Machine-learning estimates, not calculations

{"compound": "CaAg(111) covered by Ir3Si4(100)", "method": "ML-predicted r2SCAN+rVV10", "work of separation [J/m2]": 2.38}
{"compound": "K(110)–Bi2O3(010) interface", "method": "ML-predicted r2SCAN+rVV10", "remark": "this method failed a lab check: a work of adhesion's change between two substrates", "work of separation [J/m2]": 0.7}
{"compound": "I4/mmm TiAl3(001) on P63/mmc Mo2GaC(0001)", "method": "ML-predicted r2SCAN+rVV10", "work of separation [J/m2]": 5.03}
{"compound": "InGaZnO4(11-20) covered by SrCuAs(0001)", "method": "ML-predicted r2SCAN+rVV10", "work of separation [J/m2]": 1.19}
{"compound": "CdTe(111)B covered by Sn(110)", "method": "ML-predicted r2SCAN+rVV10", "remark": "this method failed a lab check: work of separation", "work of separation [J/m2]": 0.69}
{"compound": "Zr2Se(110) covered by CoSi2(110)", "method": "ML-predicted r2SCAN+rVV10", "work of separation [J/m2]": 3.57}
{"compound": "Ca4Sb2O(001) covered by Pd3Sn(100)", "method": "ML-predicted r2SCAN+rVV10", "remark": "this method failed a lab check: work of separation", "work of separation [J/m2]": 1.98}
{"compound": "Sm2O2S(01-11) covered by PtSn2(110)", "method": "ML-predicted r2SCAN+rVV10", "remark": "this method failed a lab check: work of separation", "work of separation [J/m2]": 0.58}